All values below are estimates from a machine-learned model of what the named method would give, not calculations or measurements. Some random noise has been added.

With exchange and correlation described by surrogate r2SCAN+rVV10, the work of adhesion (energy per area to part the interface into relaxed surfaces, leaving the impurity where the energy is lower) for an interface holding N at 2.9 atoms per nm² between In(101) and NiSi2(110) (fluorite structure) (remark: this method has passed no lab check, and failed one on pairs that react) is 1.4 J/m2.
The short answer is that the surrogate r2SCAN+rVV10 separation energy per unit area (after relaxation, impurity kept on the side that minimizes the energy) for Ca(001) deposited over 2.4e14 O atoms per square centimetre on ScB2(10-11) (aluminium diboride structure) (remark: this method has passed no lab check, and failed one on pairs that react) is 1.73 J/m2.
The surrogate r2SCAN+rVV10 number for the relaxed separation work of Rh(111) on WO3(010) (monoclinic tungsten trioxide structure) with 8.1 atoms/nm² of B between them (remark: this method failed a lab check: a work of adhesion's change between two substrates) is 1.5 J/m².
Entry for the Sn(100)/Hf-ended SrHfO3(101) (orthorhombic perovskite structure) stack with H at 6.0 atoms per nm² between the layers (remark: this method failed a lab check: a work of adhesion's change between two substrates): surrogate r2SCAN+rVV10 separation energy per unit area (after relaxation, impurity kept on the side that minimizes the energy) = about 0.5 J/m².
Entry for Cu(111)/MoSi-ended Mo3Si(001) (A15 structure) with 10.5 atoms/nm² of H between film and substrate (remark: this method has passed no lab check, and failed one on pairs that react): surrogate r2SCAN+rVV10 relaxed work of adhesion = 2.2 J/m².
Note that the surrogate r2SCAN work of separation (relaxed, with the impurity staying on whichever surface gives the lower energy) for Au(111) deposited over 9.8e14 H atoms per square centimetre on PdSi(111) (MnP structure) (remark: not checked against measurements) is 1.0 J/m2.
For the interfacial work of separation of the RuAl(110)/LaScO3(001) (orthorhombic perovskite structure) interface with a sheet density of 7.5e14 H atoms per cm² (remark: not checked against measurements), surrogate r2SCAN yields 1.09 J/m2.
Method: surrogate r2SCAN; property: separation energy per unit area (after relaxation, impurity kept on the side that minimizes the energy); structure: the CuAu(101)-on-YB6(111) (calcium hexaboride structure) interface carrying a sheet density of 7.8e14 B atoms per cm² (remark: not checked against measurements); value: about 1.71 J/m2.
Checked the surrogate r2SCAN interfacial work of separation (both surfaces relaxed, impurity retained by the one that binds it more strongly) for Ti-ended Ti2AlN(0001) (211 MAX structure) covered first with F at a dose of 2.6e14 cm^-2 and then with Nb(110) (remark: not checked against measurements) and got about 3.0 J/m2.
Surrogate r2SCAN interfacial work of separation (both surfaces relaxed, impurity retained by the one that binds it more strongly) for Au(001)/IrSi(011) (MnP structure) with S at a dose of 1.0e15 cm^-2 between film and substrate (remark: not checked against measurements): 0.39 J/m².
Within surrogate r2SCAN, the interfacial work of separation for the CuPd(110)/In2O3(110) (bixbyite structure) interface after the addition of C at an areal density of 4.1 nm^-2 (remark: not checked against measurements) comes to about 1.90 J/m².
For the interface between In(101) and Nb-ended NbB2(0001) (aluminium diboride structure) containing 10.7 atoms/nm² of S (remark: this method has passed no lab check, and failed one on pairs that react), the surrogate r2SCAN+rVV10 film-substrate work of separation (including relaxation, with the impurity remaining on the surface where it is more stable) is 1.2 J/m2.
If surrogate r2SCAN+rVV10 is used for a layer of Ag(111) on a substrate of N-ended Ta2N(11-21) (ε-Fe2N structure) with an amount of Cl equivalent to 0.80 ML sandwiched between them (remark: this method has passed no lab check, and failed one on pairs that react), the resulting work of separation after relaxation is 1.73 J/m2.
In this work, the relaxed interfacial work of separation for an overlayer of In(101) on ZrO2(001) (baddeleyite structure) with 1.20 ML of B at the buried interface (remark: this method failed a lab check: a work of adhesion's change between two substrates) at the surrogate r2SCAN+rVV10 level is 1.13 J/m².
